These calculated values have been blurred a little, so none is exact

Crystal & Space group & Case & Method & Remark & Result \\
\hline
AlN & - & complex formed by Be incorporated on the Al sublattice and Sc incorporated on the Al sublattice & approximate HSE & - & binding energy (positive if they attract) (between neutral defects) 0.62 eV \\
Cu$_2$O & #224 & complex formed by Na incorporated on the Cu sublattice and a Cu vacancy defect & approximate HSE & - & binding energy (positive if they attract) (Na_Cu(0) + v_Cu(-1) → Na_Cu–v_Cu(-1)) 1.13 eV \\
theta-Al$_2$O$_3$ & - & complex formed by Mg incorporated on the Al sublattice and Mg incorporated on the Al sublattice & approximate HSE & - & transition level above valence band (0/-1) 0.84 eV \\
ZrHfO$_4$ & #7 & complex formed by Al incorporated on the Hf sublattice and La incorporated on the Hf sublattice, atomically ordered alloy & approximate HSE & the host may rearrange around Al_Hf–La_Hf(0) & binding energy (positive if they attract) (Al_Hf(0) + La_Hf(0) → Al_Hf–La_Hf(0)) 1.68 eV \\
ZnGaInO$_4$ & #10 & complex formed by Mg incorporated on the Zn sublattice and Sn incorporated on the Ga sublattice, atomically ordered alloy & approximate HSE & - & binding energy (positive if they attract) (between neutral defects) -0.71 eV \\
Si$_2$N$_2$O & #36 & complex formed by P incorporated on the Si sublattice and P incorporated on the Si sublattice & approximate HSE & - & binding energy (positive if they attract) (between neutral defects) 3.7 eV \\
monoclinic ZrO$_2$ & #14 & diffusion of interstitial Ag, +1 charge state & approximate r²SCAN & - & migration barrier (in all three dimensions) 2.29 eV \\
monoclinic HfO$_2$ & - & complex formed by N incorporated on the O sublattice and Ti incorporated on the Hf sublattice & approximate HSE & - & transition level above valence band (+3/+2) 1.8 eV \\
bixbyite In$_2$O$_3$ & - & complex formed by Mo incorporated on the In sublattice and Zr incorporated on the In sublattice & approximate HSE & - & binding energy (positive if they attract) (Mo_In(+1) + Zr_In(+1) → Mo_In–Zr_In(+2)) -0.16 eV \\
4H-SiC & #186 & complex formed by Ga incorporated on the Si sublattice and an O interstitial & approximate HSE & - & binding energy (positive if they attract) (Ga_Si(-1) + O_i(-2) → Ga_Si–O_i(-3)) -0.72 eV \\
Si & - & complex formed by substitutional Al and substitutional Zn & approximate HSE & - & binding energy (positive if they attract) (Al_Si(-1) + Zn_Si(+1) → Al_Si–Zn_Si(0)) 1.22 eV \\
hexagonal GeO$_2$ & - & germanium–oxygen divacancy & approximate HSE & the host may rearrange around v_Ge–v_O(0); v_Ge–v_O(0) may not be converged; v_Ge–v_O can rearrange into a lower defect & transition level above valence band (0/-2) 3.71 eV \\
monoclinic Ga$_2$O$_3$ & - & complex formed by Mg incorporated on the Ga sublattice and Si incorporated on the Ga sublattice & approximate HSE & - & binding energy (positive if they attract) (Mg_Ga(0) + Si_Ga(+1) → Mg_Ga–Si_Ga(+1)) 0.41 eV \\
ZnO & - & complex formed by F incorporated on the O sublattice and Si incorporated on the Zn sublattice & approximate HSE & F_O–Si_Zn(+1) has rearranged away from the named sites; at or just beyond a band edge in HSE06 & transition level above valence band (+3/+1) 3.1 eV \\
fluorite-type CaF$_2$ & #225 & diffusion of interstitial Si, +4 charge state & approximate r²SCAN & 8 of the search's elastic bands or relaxations gave no result, which could hide a lower path; r2SCAN's barrier changed by -0.53 eV from the smaller supercell to the larger, so it may not be converged in the cell's size; Not every hop of the path was converged in the final supercell; The lowest form's or the saddle's largest moves, in the smaller cell and then in HSE06, add up to over 0.8 Å, so HSE06's value is less sure & migration barrier (in all three dimensions) 1.88 eV \\
MgO & Fm-3m & F on O's site next to F on O's site & approximate HSE & - & binding energy (positive if they attract) (F_O(+1) + F_O(+1) → F_O–F_O(+2)) -0.29 eV \\
ZnSe & - & diffusion of interstitial K, +1 charge state & approximate HSE & - & migration barrier (in all three dimensions) 0.62 eV \\
Ir & Fm-3m & vanadium migration by the vacancy mechanism, fcc, on Ir's site, paired with a vacancy of Ir & approximate r²SCAN & - & migration barrier (in all three dimensions) 1.98 eV \\
rhombohedral perovskite AlLaO$_3$ & - & complex formed by Hf incorporated on the Al sublattice and Mg incorporated on the Al sublattice & approximate HSE & - & transition level below conduction band (+2/+1) 4.99 eV \\
cubic BAs & - & As on the B site & approximate HSE & - & transition level above valence band (+1/0) 1.28 eV \\
Ge & - & Bi–vacancy pair & approximate HSE & - & binding energy (positive if they attract) (Bi_Ge(+1) + v_Ge(-1) → Bi_Ge–v_Ge(0)) 1.16 eV \\
alpha-quartz SiO$_2$ & - & complex formed by S incorporated on the O sublattice and a Si vacancy defect & approximate HSE & - & transition level above valence band (+2/0) 3.64 eV \\
beta-Si$_3$N$_4$ & #176 & complex formed by C incorporated on the N sublattice and Ti incorporated on the Si sublattice & approximate HSE & - & transition level above valence band (-1/-2) 4.9 eV \\
GaN & - & complex formed by Be incorporated on the Ga sublattice and Be incorporated on the Ga sublattice & approximate HSE & - & binding energy (positive if they attract) (Be_Ga(-1) + Be_Ga(0) → Be_Ga–Be_Ga(-1)) -0.25 eV \\
zircon-type ZrSiO$_4$ & #141 & diffusion of interstitial Cu, +2 charge state, unpaired electrons: 1 & approximate HSE & - & migration barrier (along [0 0 1]) 0.65 eV \\